# Machine-learning estimates for real and hypothetical materials

formula	functional	remark	work of separation W_sep [J/m2]
SiO2(01-11) (P3221) on top of LaRu2(111) (Fd-3m)	ML-r2SCAN+rVV10	this method failed a lab check	2.45
NbP(103) (I41md) on top of Sr2GeSe4(010) (Ama2), lattice match 2	ML-r2SCAN+rVV10	this method failed a lab check	0.64
RhTe(10-10) (P63/mmc) on top of TiTc(110) (Pm-3m)	ML-r2SCAN+rVV10	this method failed a lab check	2.89
PrAlO3(10-11) (R-3c) on top of Mg3Sb2(10-11) (P-3m1)	ML-r2SCAN+rVV10	this method failed a lab check	1.26